Within ML-r²SCAN, quasi-harmonic to first order, LuAgO2 in P63/mmc is found to have a mean linear thermal expansion coefficient at 300 K from r2SCAN of 3.4 10⁻⁶/K.
Sr8In2Sn in C2/m was studied in ML-r²SCAN, quasi-harmonic to first order, where its mean linear thermal expansion coefficient at 300 K from r2SCAN equals 18.2 10⁻⁶/K.
Within ML-r²SCAN, quasi-harmonic to first order, Ge2Bi5 in C2/m is found to have a mean linear thermal expansion coefficient at 300 K from r2SCAN of 14.5 10⁻⁶/K.
Within ML-r2SCAN, BiMg2InO6 in R3 is found to have an orientation-averaged linear expansion coefficient α(300 K) of 7.9 10⁻⁶/K.
Within ML-r²SCAN, quasi-harmonic to first order, Ag2MgSiTe4 in I-4 is found to have a mean linear thermal expansion coefficient at 300 K from r2SCAN of 7.0 10⁻⁶/K.
PdBeSi in Aea2 was studied in ML-r²SCAN, quasi-harmonic to first order, where its mean linear thermal expansion coefficient at 300 K from r2SCAN equals 9.9 10⁻⁶/K.
Within ML-r2SCAN, Ba2Pt2Al in Immm is found to have an orientation-averaged linear expansion coefficient α(300 K) of 14.9 10⁻⁶/K.
BaLa2Y4Mg2O12 in P-6 was studied in ML-r²SCAN, quasi-harmonic to first order, where its mean linear thermal expansion coefficient at 300 K from r2SCAN equals 10.6 10⁻⁶/K.
Y6TiFeSi4 in R3m was studied in ML-r²SCAN, quasi-harmonic to first order, where its mean linear thermal expansion coefficient at 300 K from r2SCAN equals 9.7 10⁻⁶/K.
Within ML-r²SCAN, quasi-harmonic to first order, SiSn2PtO8 in Cmmm is found to have a mean linear thermal expansion coefficient at 300 K from r2SCAN of 4.5 10⁻⁶/K.
Within ML-r²SCAN, quasi-harmonic to first order, Y3FeGe12N12 in P1 is found to have a mean linear thermal expansion coefficient at 300 K from r2SCAN of 6.7 10⁻⁶/K.
Zr9Ti4GaGe10 in C2/m was studied in ML-r2SCAN, where its orientation-averaged linear expansion coefficient α(300 K) equals 8.9 10⁻⁶/K.
Within ML-r²SCAN, quasi-harmonic to first order, Gd7Y14Th3Si32 in R3m is found to have a mean linear thermal expansion coefficient at 300 K from r2SCAN of 9.9 10⁻⁶/K.
Within ML-r2SCAN, SrAgSb in P63/mmc is found to have an orientation-averaged linear expansion coefficient α(300 K) of 16.0 10⁻⁶/K.
Within ML-r2SCAN, Sc3ZrCu8 in P3m1 is found to have an orientation-averaged linear expansion coefficient α(300 K) of 13.0 10⁻⁶/K.
Within ML-r2SCAN, Ba2Si5N8 in Cc is found to have an orientation-averaged linear expansion coefficient α(300 K) of 4.0 10⁻⁶/K.